Output of a DFT surrogate for known or invented materials (not calculations).

aluminum nitride (10-10) contacted by Sr5Ge3 by ML-r2SCAN → interface energy 1.65 J m⁻²
rhombohedral Ba4PdO6 (space group R-3c) by ML-r2SCAN0 → high-frequency dielectric constant 4.28
orthorhombic BaGa2Si4(001) slab (space group Cmc2_1) by ML-r2SCAN → specific surface energy 0.83 J m⁻²
trigonal AlGaSb4 (space group P3m1) by ML-r2SCAN+rVV10 → estimated energy band gap 0.00 eV
amorphous B57Si26Li17 oxide by ML-r2SCAN+rVV10 (remark: a learned potential made the glass) → energy of formation ΔEf -2.65 eV/atom
orthorhombic Ca2NiSi3 (space group Fmmm) by ML-r2SCAN → ωp 3.41 eV
triclinic Mg2ZnSi3Ag6Te12 (space group P-1), temperature: 300 by ML-r2SCAN+rVV10 → average lattice thermal conductivity κL at 300 K without isotope scattering (Boltzmann transport equation, r2SCAN) 0.43 W/m-K
orthorhombic K2CuSb (space group Cmcm), temperature: 300 by ML-r2SCAN+rVV10 → average lattice thermal conductivity κL at 300 K without isotope scattering (Boltzmann transport equation, r2SCAN) 1.19 W/m-K
monoclinic C6H18SGe2 (space group C2/c) by ML-r2SCAN+rVV10 → effective mass of electrons 0.81 mₑ
trigonal Ba5Hf12N18(0001) slab (space group P-31m) by ML-r2SCAN → specific surface energy 0.44 J m⁻²
Al3Sc(111) on Zr-ended CaZrO3(010) (orthorhombic perovskite structure) by ML-r2SCAN+rVV10 (remark: this method failed a lab check) → ideal work of separation 1.32 J m⁻²
rhombohedral TiFeO3 (space group R-3), pair of Ti_Fe and Fe_Ti antisite defects, charge: 0 by ML-r2SCAN+U → defect formation energy E_form of a closely spaced antisite pair 0.76 eV
orthorhombic Ca3Ti2Se7 (space group Cmc2_1), point defect As_Se by an ML model of the study of a defect (r2SCAN, against HSE06's band edges) (remark: further charges may be stable) → ΔEf of the defect at midgap under optimal growth conditions for its formation 1.12 eV
trigonal dysprosium sesquioxide (Dy2O3) (space group P-3m1), point defect Pm_Dy, in the growth that favours it most by ML-r2SCAN with HSE06 band edges (remark: further charges may be stable) → midgap formation energy 0.39 eV
amorphous Mo38B48Co7W7 by ML-r2SCAN (remark: a learned potential made the glass) → density 9.12 g/cc
InGaP2(001) contacted by Ru2Si by ML-r2SCAN with HSE06 band edges (remark: this method failed a lab check) → Schottky barrier to the conduction band 0.81 eV
Al0.68Ta0.23Hf0.09O1.775 glass by ML-r2SCAN (remark: a learned potential made the glass) → εs 11.8
Mo (space group Im-3m), dilute Ta solute by ML-r2SCAN → enthalpy of solution from the pure element -0.67 eV
cubic iridium (Ir) (space group Fm-3m), dilute Ge dopant by ML-r2SCAN → enthalpy of solution from the pure element 0.46 eV
TlCrMo2O8 (space group Pnma) by ML-r2SCAN+U → hole effective mass 14.1 mₑ
orthorhombic Cu3CoAl4(310) slab (space group Cmmm) by ML-r2SCAN → work function φ 4.57 eV
monoclinic Ni3IrO8(001) slab (space group P2/m) by ML-r2SCAN → work function φ 7.02 eV
monoclinic CrSbO3 (space group P2_1/m) by ML-r2SCAN+rVV10 → effective mass of electrons 1.36 mₑ
orthorhombic Sn7GeO16 (space group Immm), point defect Cl_i by an ML model of the study of a defect (r2SCAN, against HSE06's band edges) (remark: further charges may be stable) → ΔEf of the defect at midgap under optimal growth conditions for its formation 5.81 eV